ML estimates for known or invented materials.

formula	symmetry	case	functional	remark	result
Cu3Mg2O6Ta(20-1) surface	C2/m	-	ML-DFT-r2SCAN	-	surface energy 0.91 J/m2
Cu2La5Sc5Se16	P6_3/mmc	-	ML-DFT-r2SCAN	-	electronic permittivity by r2SCAN 8.6
Be2CdSe3	Cc	F_i	an ML model of the study of a defect (r2SCAN+rVV10, against HSE06's band edges)	further charges may be stable	defect's formation energy in mid-gap, under the growth that favours it 1.35 eV
BiNbO6Rb2	Amm2	-	ML-DFT-r2SCAN	-	formation energy -1.99 eV/atom
Hf2MgO5	Cmcm	Hf_Mg, growth conditions most conducive to defect formation	ML-r2SCAN with HSE06 band edges	further charges may be stable	formation energy with Fermi level in mid gap -2.45 eV
CaGaN3Si	Pmc2_1	-	ML-DFT-HSE06	-	estimated band gap 4.07 eV
Co3Ga8Rh2(151) surface	Cmmm	-	ML-RPBE	-	adsorption energy of N by RPBE 0.49 eV
YV31C32	Pm-3m	-	ML-DFT-PBEsol	-	resistivity at 300 K 61 μΩ cm